Approximate values from a learned model for known or invented materials (not first-principles results).

Formula	Theory	Remark	Hole barrier from the first layer into the second [eV]
junction between InGaAs (In fraction 0.25) and InAlAs (In fraction 0.875) on GaAs(110)	ML-HSE06 + spin-orbit coupling	this method failed a lab check	-0.18
junction between InAs and InAlP (In fraction 0.5625) on GaSb(001)	ML-HSE06 + spin-orbit coupling	this method failed a lab check	0.29
junction between In0.375Al0.625As0.625P0.375 and Hg0.25Mg0.75S0.3125Se0.6875 on GaAs(001)	ML-HSE06 + spin-orbit coupling	this method failed a lab check	0.91
junction between CdS and InGaAs (In fraction 0.5) on In0.25Al0.75As(001)	ML-HSE06 + spin-orbit coupling	this method failed a lab check	-1.44
junction between MgSTe (Te fraction 0.8125) and CdMgTe (Cd fraction 0.875) on CdTe(110)	ML-HSE06 + spin-orbit coupling	this method failed a lab check	-0.55
junction between ZnSe and InGaP (In fraction 0.75) on In0.375Al0.625As(001)	ML-HSE06 + spin-orbit coupling	this method failed a lab check	-0.35
junction between AlGaN (Al fraction 0.9375) and MgZnO (Mg fraction 0.1875) on Mg0.375Zn0.625O(0001)	ML-HSE06 + spin-orbit coupling	this method failed a lab check	-0.31
junction between GaAs and Al0.4375Ga0.5625As0.5P0.5 on GaP(001)	ML-HSE06 + spin-orbit coupling	this method failed a lab check	0.60
junction between Si and GaAsP (P fraction 0.125) on GaP(001)	ML-HSE06 + spin-orbit coupling	this method failed a lab check	-0.41
junction between Al0.75Ga0.25As0.5625Sb0.4375 and InAsP (P fraction 0.625) on InP(001)	ML-HSE06 + spin-orbit coupling	this method failed a lab check	0.24
junction between Ge and HgZnSe (Hg fraction 0.0625) on Ge(110)	ML-HSE06 + spin-orbit coupling	this method failed a lab check	1.40
In0.1875Ga0.8125As/GaP0.75Sb0.25 on InP(110)	ML-HSE06 + spin-orbit coupling	this method failed a lab check	-0.12